Estimated by a model fitted to DFT

compound & method & remark & ideal work of separation [J m⁻²] \\
\hline
rhombohedral NaLuS$_2$ (10-14) with a tetragonal Cr$_5$B$_3$ (001) overlayer & surrogate r2SCAN+rVV10 & this method failed a lab check: work of separation & 2.11 \\
Pm-3m PrMg(110) on P4/mmm MnPt(101) & surrogate r2SCAN+rVV10 & - & 2.76 \\
hexagonal NbN (10-10) with an orthorhombic Cu$_2$GeTe$_3$ (010) overlayer & surrogate r2SCAN+rVV10 & - & 0.55 \\
Cmcm ZrSi2(021) on Pm-3m VIr3(110) & surrogate r2SCAN+rVV10 & - & 4.69 \\
hexagonal Nb$_2$GaC (0001) with a fcc Ag (111) overlayer & surrogate r2SCAN+rVV10 & - & 3.23 \\
CuZn(110) on TaN(11−20) (ε-TaN structure) & surrogate r2SCAN+rVV10 & this method has passed no lab check, and failed one on pairs that react & 1.86 \\
chalcopyrite CaGeN$_2$ (001) with an antifluorite Rh$_2$P (110) overlayer & surrogate r2SCAN+rVV10 & this method failed a lab check: work of separation & 2.23 \\
hexagonal ScTe (10-11) with a fcc Co (110) overlayer & surrogate r2SCAN+rVV10 & - & 2.77 \\
Pm-3m ScAl3(100) on P-1 HfZrO4(101) [baddeleyite (-101)] & surrogate r2SCAN+rVV10 & this method failed a lab check: work of separation & 1.5 \\
trigonal Li$_2$CeP$_2$ (0001) with an AlB2-type ThNi$_2$ (10-11) overlayer & surrogate r2SCAN+rVV10 & this method failed a lab check: work of separation & 1.47 \\
cubic YPt$_3$ (111) with a fcc Ag (110) overlayer & surrogate r2SCAN+rVV10 & - & 2.38 \\
Fm-3m Ac(111) on P-3m1 Ti2O(0001) & surrogate r2SCAN+rVV10 & - & 2.66 \\
Pm-3m TiRe(110) on Pnma SrTa2O6(001) & surrogate r2SCAN+rVV10 & this method failed a lab check: work of separation & 2.07 \\
orthorhombic Ba$_2$ZnBi$_2$ (011) with a trigonal Sc$_2$C (10-10) overlayer & surrogate r2SCAN+rVV10 & this method failed a lab check: work of separation & 1.23 \\
Fm-3m Ag(110) on P63/mmc Ru2B3(10-10) & surrogate r2SCAN+rVV10 & - & 2.68 \\
F-43m GaAs(111)B on I4/mmm CaO2(001) & surrogate r2SCAN+rVV10 & - & 1.1 \\